Estimates for ideal, clean interfaces

| crystal | functional | remark | result |
|---|---|---|---|
| body-centered tetragonal In(101)/cubic Ca(111) | estimated r²SCAN+rVV10 | - | work of interfacial separation 1.61 J/m2 |
| hexagonal Y₅Ge₃(101̄0)/cubic GeTe(100) | estimated r²SCAN+rVV10 | this method failed a lab check: work of separation | work of interfacial separation 2.24 J/m2 |
| R-3m Bi(0001) on Pnma YCuS2(001) | estimated r²SCAN+rVV10 | this method failed a lab check: work of separation | work of interfacial separation 0.38 J/m2 |
| Pm-3m Ti3AlC(100) on Fm-3m TaC(100) | estimated r²SCAN+rVV10 | - | work of interfacial separation 2.89 J/m2 |
| MAX-phase Ti₂AlN(101̄0)/orthorhombic RuB₂(001) | estimated r²SCAN+rVV10 | - | work of interfacial separation 3.52 J/m2 |
| monoclinic MoO₂(101̄)/tetragonal Y₂BiO₂(101) | estimated r²SCAN+rVV10 | - | work of interfacial separation 1.57 J/m2 |
| cubic LaPt₂(111)/cubic LaTe(100) | estimated r²SCAN+rVV10 | - | work of interfacial separation 1.73 J/m2 |
| bcc Mo(110)/orthorhombic BaAg₂(011) | estimated r²SCAN+rVV10 | - | work of interfacial separation 1.87 J/m2 |
| monoclinic HfTe₃(001)/trigonal TiTe₂(0001) | estimated r²SCAN+rVV10 | - | work of interfacial separation 0.29 J/m2 |
| Ca(111) in contact with LaAlO₃(101̄0) (rhombohedral perovskite structure) | estimated r²SCAN+rVV10 | this method failed a lab check: a work of adhesion's change between two substrates | work of separation (WoS) 1.11 J/m2 |
| fluorite-type NiSi₂(111)/cubic MgAg(110) | estimated r²SCAN+rVV10 | - | work of interfacial separation 2.04 J/m2 |
| monoclinic Ta₆S(001)/tetragonal CuAu(001) | estimated r²SCAN+rVV10 | - | work of interfacial separation 4.5 J/m2 |
| trigonal ZrTe₂(0001)/cubic InP(111)B | estimated r²SCAN+rVV10 | this method failed a lab check: work of separation | work of interfacial separation 0.38 J/m2 |
| P63/mmc Ti2GaC(0001) on Pm-3m TmTl(111) | estimated r²SCAN+rVV10 | - | work of interfacial separation 3.01 J/m2 |
| cubic YNiBi(110)/tetragonal CuAlS₂(110) | estimated r²SCAN+rVV10 | - | work of interfacial separation 1.05 J/m2 |
| cubic LaPd₃(110)/cubic BaF₂(110) | estimated r²SCAN+rVV10 | this method failed a lab check: work of separation | work of interfacial separation 1.35 J/m2 |
| tetragonal NbP(101)/hexagonal WSe₂(0001) | estimated r²SCAN+rVV10 | this method failed a lab check: work of separation | work of interfacial separation 0.46 J/m2 |
| tetragonal Bi₂OS₂(001)/cubic Ge(110) | estimated r²SCAN+rVV10 | - | work of interfacial separation 0.49 J/m2 |
| rhombohedral NdAlO₃(101̄4)/monoclinic ScNbO₄(110) | estimated r²SCAN+rVV10 | - | work of interfacial separation 2.14 J/m2 |
| cubic SrTl(110)/orthorhombic Fe₃Al₂Si₄(010) | estimated r²SCAN+rVV10 | - | work of interfacial separation 1.98 J/m2 |
| Fd-3m Mg2GeO4(110) on I4mm Pb2ZrTiO6(100) [perovskite (110)] | estimated r²SCAN+rVV10 | - | work of interfacial separation 3.22 J/m2 |
| hcp Os(101̄0)/tetragonal BaS₃(100) | estimated r²SCAN+rVV10 | this method failed a lab check: work of separation | work of interfacial separation 2.84 J/m2 |
| tetragonal Sr₂Nb₅O₉(001)/cubic Laves phase ScNi₂(100) | estimated r²SCAN+rVV10 | - | work of interfacial separation 2.71 J/m2 |
| cubic HfC(100)/hexagonal AuSn(101̄0) | estimated r²SCAN+rVV10 | - | work of interfacial separation 1.15 J/m2 |
| orthorhombic SrN₆(001)/rock-salt MgO(100) | estimated r²SCAN+rVV10 | - | work of interfacial separation 0.51 J/m2 |
| cubic AuZn(100)/B2 TiTc(111) | estimated r²SCAN+rVV10 | - | work of interfacial separation 3.66 J/m2 |
| tetragonal Sn(101)/cubic LuS(100) | estimated r²SCAN+rVV10 | - | work of interfacial separation 1.23 J/m2 |
| trigonal Ta₂C(011̄1)/cubic Rb₂S(110) | estimated r²SCAN+rVV10 | this method failed a lab check: work of separation | work of interfacial separation 1.2 J/m2 |
| P63/mmc Hf(0001) on P-6c2 BaTiSi3O9(0001) | estimated r²SCAN+rVV10 | this method failed a lab check: work of separation | work of interfacial separation 2.73 J/m2 |
| tetragonal Ti₅Si₄(101)/tetragonal HgCdTe₂(100) [zincblende (110)] | estimated r²SCAN+rVV10 | this method failed a lab check: work of separation | work of interfacial separation 1.85 J/m2 |
| cubic Ir₃Ge₇(100)/cubic CdSe(100) | estimated r²SCAN+rVV10 | this method failed a lab check: work of separation | work of interfacial separation 1.1 J/m2 |
| Pn-3m Cu2O(111) on Immm CsS(010) | estimated r²SCAN+rVV10 | - | work of interfacial separation 0.86 J/m2 |